Provenance: each value below was estimated by a machine-learned model emulating the named method, and none was calculated or measured. Some random noise has been added.

The surrogate HSE06 binding energy (cost of moving the two defects far apart, all species neutral) for Pd occupying one Si site and H substituting for Si side by side in SiGe is 1.8 eV.
The surrogate HSE06 number for the stepwise interstitial binding energy of an interstitial Cr atom bound to a cluster of four B substituted next to a vacancy in silicon (remark: all defects neutral) is 2.5 eV.
The table lists the surrogate HSE06 neutral-state binding energy for an added Mn atom on top of the layer immediately neighbouring substitutional Si on the Te site in monolayer MoTe2 as 1.6 eV.
Applied to the 1NN complex of substitutional In with substitutional Bi in Ge (Fd-3m) (remark: all defects neutral), surrogate HSE06 gives the pairwise binding energy as about 0.8 eV.
With the surrogate r2SCAN+rVV10 functional, the relaxed adhesion energy (work per area to split the interface, minimized over which surface keeps the impurity) for the Sn(100)/W5Si3-type Mo5Si3(101) stack with Cl at an areal density of 11.5 nm^-2 between the layers (remark: this method has passed no lab check, and failed one on pairs that react) works out to 0.99 J/m2.
[surrogate r2SCAN] The solute segregation energy (energy with the dopant at its preferred interface site less that with it in the semiconductor) for one C atom in place of a host Si atom at the Si(001) face beneath a layer of Au2Ga (relaxed from COD 1510410) (remark: an idealized interface) is about -0.6 eV.
Surrogate r2SCAN+rVV10 | the In(101)/rock salt-type NaF(001) interface after the addition of 9.6e14 S atoms per square centimetre (remark: this method failed a lab check: a work of adhesion's change between two substrates) | relaxed separation work (lower of the values for leaving the impurity on the film or on the substrate) | 0.3 J/m²
The surrogate HSE06 data give the binding energy (separated minus paired, all defects neutral) for the 1NN complex of the Li_i defect with substitutional Te on the O site in Al2O3 (R-3c) as about -0.37 eV.
Applied to a pair of adjacent defects in orthorhombic Si2N2O comprising one Ta atom in place of a host Si atom and the Cr interstitial, surrogate HSE06 gives the binding energy (separated minus paired, all defects neutral) as about 1.5 eV.
For the pair binding strength (energy by which the neutral pair lies below its separate neutral constituents) for the 1NN complex of substitutional Y on the Mo site with a single Mn adatom in monolayer MoS2, the surrogate HSE06 value is about 2.1 eV.
If surrogate r2SCAN is used for S on the Si sublattice at the SiGe3(001) face beneath a layer of amorphous Dy0.6Hf0.4O1.7 (remark: an idealized interface; a learned potential made the glass), the resulting interfacial dopant segregation energy is -2.6 eV.
Here the segregation energy (dopant energy at the best interface site minus that inside the semiconductor) for the Nb_i defect in the interfacial region of amorphous Hf0.6Mg0.4O1.6/Si(001) (remark: an idealized interface; a learned potential made the glass) is given by surrogate r2SCAN as 0.3 eV.
Density functional theory with surrogate r2SCAN puts the dopant segregation energy for a single Cu interstitial at the interface between TiSb (relaxed from COD 1531830) and Si(001) (remark: an idealized interface) at about -1.1 eV.
For an interface between VRh (relaxed from COD 1523175) and Si(001) containing an extra Pd atom between lattice sites (remark: an idealized interface), the interface segregation energy (referenced to the dopant inside the semiconductor, negative if the best interface site attracts it) at the surrogate r2SCAN level of theory is about -1.4 eV.
